Properties predicted by machine learning for materials that may not exist (not calculations).

Crystal	Symmetry	System	Theory	Remark	Result
β-Al1.25Ga0.75O3/β-Al1.25In0.25Ga0.5O3 on β-Ga2O3(−201)	-	-	an ML model of a dielectric-dependent hybrid+SOC	this method failed a lab check	hole barrier from the first layer into the second -0.17 eV
Cu2WS4	I-42m	Bi on S's site, in the growth that favours it most	ML-r2SCAN+rVV10 with HSE06 band edges	further charges may be stable	formation energy with Fermi level in mid gap 2.88 eV
Pm-3m YbHg(100) covered by Fd-3m Fe3O4(100)	-	-	ML-r2SCAN+rVV10	this method failed a lab check	work of separation 3.22 J/m²
NaPrTe2	Fd-3m	-	ML-r2SCAN+rVV10	-	hole mass 0.71 m_e